Q: What does ML-DFT (r2SCAN) give for glassy ZrO2-HfO2-Al2O3 (molar ratio 67:26.6:6.4) (remark: a learned potential made the glass)?
A: The static dielectric constant is 21.1.